Neural-network predictions for real and hypothetical materials (not first-principles results).

ML-r²SCAN gives orthorhombic PrZnSi₂ in No. 63 an elastic constant (C13) of 61 GPa.